Estimates, from a fitted model

Columns: ML-estimated bandgap [electron volts]; ML-estimated thermal expansion coefficient α [×10⁻⁶ K⁻¹]
Li0.1Cs0.9TlZrTe3 | 0.69, 22.3
Ag0.05K0.95EuGeS4 | 1.67, 18.8
Mg2In2Se0.8Te1.2S3 | 2.29, 9.2
Si0.9Sn0.1 | 0.88, 3.5
ZnCs14S16 | 2.59, 29.6
HgK2AsSe4 | 2.00, 31.4
Sr0.6Ba0.4CeO3 | 3.86, 9.6
CuGa0.99Sn0.01S2 | 2.42, 8.4
NbLi3S4 | 3.12, 24.2
Ba5Si2H2O10 | 5.63, 13.1
Co0.9Ni0.1O3Ti | 2.25, 9.7
Zn3N1.9O0.1 | 1.41, 13.7
Cs0.2Rb1.8LiVO4 | 3.90, 26.5
PtRb2Br6 | 1.81, 42.4
rhombohedral SiGe0.05Sb0.95Te3 [R-3] | 0.57, 14.5
GeS1.01Se0.99 | 2.56, 12.2
Ba2Cd2Te3Se | 1.83, 15.2
AlAgHg2S4 | 1.66, 5.1
H6As4C3Br6 | 2.53, 29.7
LiCdAsS4 | 2.69, 12.6
FeLi4PO6 | 3.02, 12.3
Nb4CaO11 | 3.71, 6.4
Zr2MnS6 | 1.47, 12.6
Ag1.8Na0.2Se | 0.62, 23.0